Machine-learning estimates, not calculations

At the ML-predicted r²SCAN+rVV10 level, Pt2Ge (10-10) on a Rb2PtS2 (001) substrate (remark: this method failed a lab check: work of separation) shows an ideal work of separation of 0.6 J/m2.
At the ML-predicted r²SCAN+rVV10 level, I41/amd LuPO4(100) on R-3m TlErS2(0001) shows an ideal work of separation of 0.2 J/m2.
At the ML-predicted r²SCAN+rVV10 level, WTe2 (001) on a PtCoO2 (01-12) substrate shows an ideal work of separation of 0.7 J/m2.
According to ML-predicted r²SCAN+rVV10, MgPd (110) on a Mo (100) substrate has an ideal work of separation of 3.1 J/m2.
According to ML-predicted r²SCAN+rVV10, Fd-3m LaNi2(110) on P2/c ScTaO4(010) (remark: this method failed a lab check: work of separation) has an ideal work of separation of 1.3 J/m2.
According to ML-predicted r²SCAN+rVV10, V5Si3 (110) on an orthorhombic BaTiO3 (010) substrate (remark: this method failed a lab check: work of separation) has an ideal work of separation of 1.9 J/m2.
At the ML-predicted r²SCAN+rVV10 level, Cr(110) on LaAlO3(10−14) (rhombohedral perovskite structure) (remark: this method failed a lab check: a work of adhesion's change between two substrates) shows an ideal work of separation of 1.9 J/m2.
At the ML-predicted r²SCAN+rVV10 level, Nb (110) on a Pt3Si (110) substrate shows an ideal work of separation of 4.8 J/m2.